Properties predicted by machine learning for materials that may not exist

ML-r²SCAN gives amorphous (SnO<sub>2</sub>)<sub>0.95</sub>(SrO)<sub>0.05</sub> (remark: a learned potential made the glass) a ΔE<sub>form</sub> of -1.91 eV/atom.

ML-r²SCAN predicts that La4NiGa (C2/c) has a predicted VBM–CBM gap of 0.00 eV.